The ML-estimated bandgap of Ba$_2$SiS$_2$O$_2$ equals 4.60 eV.

The ML-estimated bandgap of K3Y0.99Ce0.01V2O8 equals 4.14 eV.

The ML-estimated bandgap of La0.135Ga0.365In0.5P0.96Te0.04 equals 1.34 eV.

The ML-estimated formation enthalpy of Co$_{5.68}$Mo$_{7.32}$ equals -0.02 eV/atom.

The ML-estimated bulk modulus K of YbInCu$_2$ equals 73 GPa.

The ML-estimated lattice constant a of Na$_6$Fe$_2$C$_4$SeO$_{16}$ (Fd-3) equals 12.72 Å.

The ML-estimated bandgap of Ge$_{0.969}$Ga$_{0.0195}$Al$_{0.0065}$Mo$_{0.005}$O$_2$ equals 5.16 eV.

The ML-estimated average atomic volume of NbInNi$_2$ equals 14.30 Å³.

The ML-estimated lattice constant a of MnSiRh$_2$ (Fm-3m) equals 6.37 Å.

The ML-estimated formation enthalpy of Se$_7$Ge$_3$ equals -0.26 eV/atom.

The ML-estimated bandgap of Sn$_{0.1}$Ag$_2$CdGe$_{0.9}$S$_4$ equals 2.16 eV.

The ML-estimated polycrystalline Young's modulus of Hf$_{0.33}$Fe$_{0.22}$Al$_{0.3825}$Ga$_{0.0675}$ equals 250 GPa.